| formula | space group | case | method | remark | result |
|---|---|---|---|---|---|
| PbTiO4 | I41/a | (101) surface, from the bulk band edges | ML-HSE06 | - | E_vac − E_VBM 7.82 eV |
| amorphous Ge0.9Ta0.1O2.05 gate dielectric on GaP | - | - | ML-r²SCAN with hybrid band edges | a learned potential made the glass; this method failed a lab check | electron barrier from GaP into Ge0.9Ta0.1O2.05 0.65 eV |
| melt-quenched amorphous Ge–Sr–O–N (31.9 at.% Ge, 3.2 at.% Sr, 61.1 at.% O and 3.9 at.% N) | - | - | ML-HSE06 | a learned potential made the glass | estimated bandgap energy with band tails included 4.06 eV |
| amorphous HfO2 with a Rh3Ti overlayer | - | - | ML-r2SCAN | a learned potential made the glass; this method failed a lab check | effective gate work function φm,eff 4.39 eV |
| CuAl15Hf16O48 | P31m | - | ML-r2SCAN | - | shear elastic modulus 101 GPa |
| La10Fe3Pt14 | P-62m | Pt migration by the interstitial mechanism, path: the easiest | ML-r²SCAN on a learned potential's paths | - | diffusion barrier 0.94 eV |
| Y2GaNi4Ge5C2 | P4mm | - | ML-PBEsol | - | E_f -0.42 eV atom⁻¹ |
| (100) V5GeSi2 surface | I4/mcm | - | ML-r2SCAN | - | vacuum work function 4.10 eV |